| formula | symmetry | method | bulk modulus B0 [GPa] |
|---|---|---|---|
| orthorhombic Mn2AlGe3 | C222_1, #20 | ML-r²SCAN | 89 |